- ScMnPdPt (I-4m2), (001) surface plane: ML-r2SCAN specific surface energy 1.7 J/m2
- TaBeB (P63/mmc), (10-12) surface: ML-r2SCAN specific surface energy 3.5 J/m2
- Y3ZnN (Cmcm), (010) surface plane: ML-r2SCAN+rVV10 specific surface energy 1.2 J/m2
- K3Sb (Fm-3m), (110) surface plane: ML-r2SCAN+rVV10 specific surface energy 0.4 J/m2